# ML estimates for real and hypothetical materials

Calculations on orthorhombic Al₁₂Ba₃Se₂₀ [No. 31] with ML-r2SCAN yield an incompressibility of 30.5 GPa.